The following values are all machine-learning estimates of the named functional's results, rather than calculations or measurements. Some random noise has been added.

For the In-on-Ge substitution at the boundary between Ge(001) and a film of Re (remark: an idealized interface), estimated r2SCAN gives the segregation energy (negative when the best interface site is more stable than a site inside the semiconductor) as -0.8 eV.
For an interstitial Pt atom where Zr5Ge3 (Mn5Si3 type) meets Ge(111) (remark: an idealized interface), estimated r2SCAN gives the bulk-to-interface segregation energy as -2.5 eV.
The value we adopt for the estimated HSE06 pair stabilization energy (energy saved by combining two neutral defects into a neutral complex) of the nearest-neighbour configuration of the Mo-on-Ga substitution and the S interstitial in Ga2O3 is 1.00 eV.
Evaluating the relaxed separation energy per unit area for HfSiO4(100) (zircon structure) covered first with 14.0 atoms of H per square nanometre and then with Cu(111) (remark: this method failed a lab check: a work of adhesion's change between two substrates) with estimated r2SCAN+rVV10 gives 0.45 J/m2.
